Predictions of a model fitted to DFT for possibly hypothetical materials (not simulated directly):

Within ML-r2SCAN+rVV10, amorphous Hf86Si14 oxide (remark: a learned potential made the glass) is found to have a per-atom formation energy of -3.62 eV per atom. amorphous La72Ti21Si7 oxide was studied in ML-r2SCAN+rVV10 (remark: a learned potential made the glass), where its per-atom formation energy equals -3.64 eV per atom. Within ML-r2SCAN+rVV10, a-Te0.51Sc0.49 (remark: a learned potential made the glass) is found to have a per-atom formation energy of -1.02 eV per atom. Within ML-r2SCAN+rVV10, a-B0.65W0.23Zr0.12Ox (remark: a learned potential made the glass) is found to have a per-atom formation energy of -2.53 eV per atom. Within ML-r2SCAN+rVV10, a-Se0.79Te0.15Si0.06 (remark: a learned potential made the glass) is found to have a per-atom formation energy of 0.02 eV per atom. a-Pb0.66Si0.34Ox was studied in ML-r2SCAN+rVV10 (remark: a learned potential made the glass), where its per-atom formation energy equals -2.02 eV per atom. Within ML-r2SCAN, Co0.6Ba0.27Ni0.13 metallic glass (remark: a learned potential made the glass) is found to have a per-atom formation energy of 0.10 eV per atom. Within ML-r2SCAN+rVV10, a-Si0.52K0.43Li0.05Ox (remark: a learned potential made the glass) is found to have a per-atom formation energy of -2.76 eV per atom. Within ML-r2SCAN+rVV10, amorphous Mg60Ir30Hf7Al3 oxynitride with 16% N (remark: a learned potential made the glass) is found to have a per-atom formation energy of -2.30 eV per atom. Within ML-r2SCAN+rVV10, a-Ge0.46Al0.25B0.2Zr0.09Ox (remark: a learned potential made the glass) is found to have a per-atom formation energy of -2.35 eV per atom. Within ML-r2SCAN+rVV10, a-In0.7Sn0.11Sc0.1Zn0.09Ox (remark: a learned potential made the glass) is found to have a per-atom formation energy of -1.95 eV per atom. Within ML-r2SCAN+rVV10, a-In0.37Zr0.34Sn0.29Ox (remark: a learned potential made the glass) is found to have a per-atom formation energy of -2.44 eV per atom.